Surrogate-model predictions

B4 ZnO, potassium dopant on a zinc site adjacent to an oxygen vacancy
functional: ML-estimated HSE06
binding energy E$_b$ for $\mathrm{K_{Zn}}$′ + $\mathrm{V_{O}}^{×}$ -> ($\mathrm{K_{Zn}}$-$\mathrm{V_{O}}$)′ (isolated defects minus complex): 0.76 eV

alpha-Al$_2$O$_3$, lithium dopant on an aluminum site adjacent to a zirconium dopant on an aluminum site
functional: surrogate HSE06
binding energy E$_b$ for Fermi energy at mid-gap (isolated defects minus complex): 1.32 eV

diamond-cubic Ge (No. 227), monovacancy adjacent to sodium at an interstitial site
functional: surrogate HSE06
binding energy E$_b$ for $\mathrm{V_{Ge}}$′ + $\mathrm{Na_{i}}^{•}$ -> ($\mathrm{V_{Ge}}$-$\mathrm{Na_{i}}$)$^{×}$ (isolated defects minus complex): 0.72 eV

monoclinic HfO2 (P21/c), vacancy of O next to interstitial Mn
functional: surrogate HSE06
remark: shallow levels aren't counted
(3+/2+) CTL above the VBM: 2.77 eV